Task: estimate the ML-r2SCAN with hybrid band edges result for amorphous La0.9B0.1O1.5 on GaN (remark: a learned potential made the glass; this method failed a lab check).
Answer: CBM of La₀.₉B₀.₁O₁.₅ relative to GaN 1.85 eV

Task: estimate the ML-r2SCAN+D4 result for Lu₃GdS₆ (P2₁/m, monoclinic).
Answer: ΔHf -2.37 eV per atom

Q: What does ML-GGA-PBEsol give for Tc₈Co₄GaV₈Ti₃ (P6₃mc, hexagonal)?
A: The modulus of rigidity (G) is 104 GPa.

Task: estimate the ML-r2SCAN+rVV10 with HSE06 band edges result for C2/c SrAl4O7(100) on P4/mmm K2PtCl4(001).
Answer: VBM of SrAl₄O₇ relative to K₂PtCl₄ -0.62 eV

Task: estimate the ML-r2SCAN+rVV10 result for Sn₃Ca₂Si₃O₁₁ (P6̄, hexagonal).
Answer: modulus of rigidity (G) 30.4 GPa

Task: estimate the ML-r²SCAN result for In₂Zn₂Sc₆Nd₂Ba₂O₃ (I4/mmm, tetragonal).
Answer: ΔHf -1.41 eV per atom

Q: What does ML-r2SCAN+rVV10 give for a film of Os(0001) on CaZrO₃(001) (orthorhombic perovskite structure) (remark: this method failed a lab check)?
A: The interfacial cleavage energy is 1.65 J/m2.

Q: What does ML-r²SCAN give for GaMn₄Ge (P4/nmm, tetragonal)?
A: The ΔHf is -0.17 eV per atom.

Q: What does ML-HSE06 give for Cs5Ge2TeS6 (C2/m)?
A: The estimated E_gap is 1.92 eV.

Q: What does ML-HSE06 give for Cu-site Cr (CrCu) in cuprous sulfide (P4₃2₁2, tetragonal) (remark: further charges may be stable)?
A: The (+1/0) donor level above the valence band is 0.72 eV.

Task: estimate the ML-r²SCAN result for the Co(Sr) alloy at 750 K.
Answer: segregation free energy at grain boundaries (ΔF_seg) -1.98 eV

Q: What does ML-r2SCAN+rVV10 give for amorphous germanium silicon hafnium oxide (Si/(Ge+Si+Hf) = 0.14, Hf/(Ge+Si+Hf) = 0.12) (remark: a learned potential made the glass)?
A: The modulus of elasticity in tension is 53 GPa.

Task: estimate the ML-r2SCAN+rVV10 result for the (101) surface of Rb16PdGe7Cl46 (I4/mmm).
Answer: specific surface energy 0.20 J/m2

Task: estimate the ML-r²SCAN result for an Ir₃Rh electrode on amorphous Al₂O₃, with 7 O/nm² at the interface (remark: a learned potential made the glass).
Answer: ideal work of separation with unrelaxed surfaces 1.49 J/m2

Q: What does ML-r2SCAN+rVV10 give for the Au₂GdAs₂(103) surface (P4/nmm, tetragonal)?
A: The work function Φ is 4.41 eV.

Task: estimate the ML-HSE06 result for V₂NbPO₁₀ (P2₁/c, monoclinic).
Answer: electronic dielectric constant 3.95

Q: What does ML-r2SCANh give for Ca2Rh4Ag5 (Cmcm)?
A: The estimated E_gap is 0.00 eV.

Task: estimate the ML-r2SCAN+rVV10 result for a film of hexagonal CdS(0001)A on SrO(100) (remark: this method failed a lab check).
Answer: work of separation (WoS) 0.78 J/m2

Q: What does ML-r²SCAN give for a largely disordered MoAg electrode on amorphous ZrO₂, with 2 O/nm² at the interface (remark: a learned potential made the glass; this method failed a lab check)?
A: The WF_eff is 4.15 eV.

Q: What does ML-r2SCAN+rVV10 give for amorphous In-Sn-Ga-O (cation ratio In:Sn:Ga = 43:30:27) (remark: a learned potential made the glass)?
A: The modulus of elasticity in tension is 117 GPa.

Task: estimate the ML-r2SCAN+rVV10 result for the Ir(110)/GeSe monolayer junction.
Answer: work of separation without relaxation 4.31 J/m2

Task: estimate the ML-HSE06 result for CuInFe₂O₈ (P4̄m2, tetragonal).
Answer: estimated E_gap 0.48 eV

Q: What does ML-r2SCAN and r2SCAN+rVV10 give for CsSiTe2 (P1)?
A: The electronic dielectric constant is 4.75.

Q: What does ML-GW (G₀W₀@HSE06) give for Co₈Nb₅Re₃Li₃Si₈ (Pmm2, orthorhombic)?
A: The estimated E_gap is 0.64 eV.

Task: estimate the ML-HSE06 on a learned potential's paths result for O vacancy migration in scandium orthoniobate (C2/m, monoclinic) (ion charge: -2, path: the easiest).
Answer: E_mig 0.70 eV

Task: estimate the ML-r2SCAN+rVV10 result for a film of In(101) on PbO(001) (litharge structure) (remark: this method failed a lab check).
Answer: interfacial cleavage energy 0.37 J/m2

Q: What does ML-HSE06+SOC give for the ZnₓCd₁₋ₓSe (x = 0.1875)–Al₀.₁₈₇₅Ga₀.₈₁₂₅As₀.₅₆₂₅Sb₀.₄₃₇₅ heterointerface, coherently strained to (001)-oriented Zn₀.₃₇₅Cd₀.₆₂₅Se (remark: this method failed a lab check)?
A: The CBM of Al₀.₁₈₇₅Ga₀.₈₁₂₅As₀.₅₆₂₅Sb₀.₄₃₇₅ relative to Zn₀.₁₈₇₅Cd₀.₈₁₂₅Se is 0.54 eV.

Q: What does ML-r2SCAN+rVV10 give for Cr₅ZnGeSbS₉ (Cmmm, orthorhombic) (remark: without LO-TO splitting)?
A: The ω_max(Γ) is 362 cm⁻¹.

Task: estimate the ML-r²SCAN result for Sr₃Ge₉B₃₆C (R3m, rhombohedral).
Answer: static εr 10.4

Q: What does ML-r2SCAN with HSE06 band edges give for Sr-site La (LaSr) in In₂Sr₂O₅ (Ima2, orthorhombic) (remark: further charges may be stable)?
A: The (+1/0) donor level above the valence band is 2.29 eV.

Q: What does ML-HSE06 give for RbBaTaSe4 (P21/m)?
A: The electronic dielectric constant is 4.52.

Q: What does ML-r2SCAN+U give for Sn₂NiBeTe₂O₉ (P1̄, triclinic)?
A: The ΔHf is -1.57 eV per atom.